# Neural-network predictions (not calculations)

We ran ML-r2SCAN on the (10-13) surface of Zn3Si3Ru2 (space group #164) and found that its surface energy per unit area is 1.05 J/m2.